ML estimates for real and hypothetical materials.

yttrium(0001)/nickel germanide (210) (MnP type) stack
functional: ML-r2SCAN+rVV10
remark: this method failed a lab check
work of interfacial separation per unit area: 3.22 J m⁻²

vanadium(110)/Hf-terminated strontium hafnate (010) (orthorhombic perovskite type) stack
functional: ML-r2SCAN+rVV10
remark: this method failed a lab check
work of interfacial separation per unit area: 2.04 J m⁻²

titanium(0001)/tantalum disilicide (11−21) (C40 type) stack
functional: ML-r2SCAN+rVV10
remark: this method failed a lab check
work of interfacial separation per unit area: 4.56 J m⁻²

palladium(111)/zinc oxide (10−10) (wurtzite type) stack
functional: ML-r2SCAN+rVV10
remark: this method failed a lab check
work of interfacial separation per unit area: 1.74 J m⁻²

antimony(0001)/rhenium diboride (10−10) (rhenium diboride type) stack
functional: ML-r2SCAN+rVV10
remark: this method failed a lab check
work of interfacial separation per unit area: 1.68 J m⁻²

iridium(111)/aluminum phosphate (10−12) (berlinite type) stack
functional: ML-r2SCAN+rVV10
remark: this method failed a lab check
work of interfacial separation per unit area: 0.77 J m⁻²

molybdenum(110)/potassium chloride (110) (rock salt type) stack
functional: ML-r2SCAN+rVV10
remark: this method failed a lab check
work of interfacial separation per unit area: 0.55 J m⁻²

CuPd(110)/hafnium oxide (001) (baddeleyite structure) stack
functional: ML-r2SCAN+rVV10
remark: this method failed a lab check
work of interfacial separation per unit area: 1.41 J m⁻²

CuZn(110)/platinum silicide (011) (MnP type) stack
functional: ML-r2SCAN+rVV10
remark: this method failed a lab check
work of interfacial separation per unit area: 2.43 J m⁻²

vanadium(110)/Al-terminated lithium aluminate (101) (γ-LiAlO2 type) stack
functional: ML-r2SCAN+rVV10
remark: this method failed a lab check
work of interfacial separation per unit area: 2.39 J m⁻²

gold(001)/BaO-terminated barium titanate (001) (cubic perovskite type) stack
functional: ML-r2SCAN+rVV10
remark: this method failed a lab check
work of interfacial separation per unit area: 0.71 J m⁻²

titanium aluminide (101)/Mo-terminated dimolybdenum boride (001) (CuAl2 type) stack
functional: ML-r2SCAN+rVV10
remark: this method failed a lab check
work of interfacial separation per unit area: 4.54 J m⁻²

lanthanum(111)/Mo-terminated trimolybdenum silicide (001) (A15 type) stack
functional: ML-r2SCAN+rVV10
remark: this method failed a lab check
work of interfacial separation per unit area: 3.05 J m⁻²

Pd(111) on B-ended NbB2(0001) (aluminium diboride structure)
functional: ML-r2SCAN+rVV10
remark: this method failed a lab check
work of interfacial separation per unit area: 4.04 J m⁻²

Ir(111) on B-ended Mo2B(001) (CuAl2 structure)
functional: ML-r2SCAN+rVV10
remark: this method failed a lab check
work of interfacial separation per unit area: 4.99 J m⁻²

titanium aluminide (101)/magnesium fluoride (100) (rutile type) stack
functional: ML-r2SCAN+rVV10
remark: this method failed a lab check
work of interfacial separation per unit area: 0.55 J m⁻²

CuPd(110)/V-terminated vanadium aluminum carbide (0001) (211 MAX type) stack
functional: ML-r2SCAN+rVV10
remark: this method failed a lab check
work of interfacial separation per unit area: 4.87 J m⁻²

Cu3Au(111) on O-ended PdCoO2(0001) (delafossite structure)
functional: ML-r2SCAN+rVV10
remark: this method failed a lab check
work of interfacial separation per unit area: 2.63 J m⁻²

titanium nitride (001)/B-terminated rhenium diboride (0001) (rhenium diboride type) stack
functional: ML-r2SCAN+rVV10
remark: this method failed a lab check
work of interfacial separation per unit area: 1.77 J m⁻²

lead(001)/aluminum fluoride (11−20) (rhombohedral trifluoride type) stack
functional: ML-r2SCAN+rVV10
remark: this method failed a lab check
work of interfacial separation per unit area: 0.20 J m⁻²

nickel monoaluminide (110)/niobium carbide (110) (rock salt type) stack
functional: ML-r2SCAN+rVV10
remark: this method failed a lab check
work of interfacial separation per unit area: 3.53 J m⁻²

Pt3Sn(111)/WC-terminated ditungsten carbide (110) (ζ-Fe2N type) stack
functional: ML-r2SCAN+rVV10
remark: this method failed a lab check
work of interfacial separation per unit area: 3.76 J m⁻²

magnesium(0001)/Ta-terminated tantalum nitride (10−11) (tungsten carbide structure) stack
functional: ML-r2SCAN+rVV10
remark: this method failed a lab check
work of interfacial separation per unit area: 2.46 J m⁻²

Li(110) on TiB(101) (FeB structure)
functional: ML-r2SCAN+rVV10
remark: this method failed a lab check
work of interfacial separation per unit area: 2.21 J m⁻²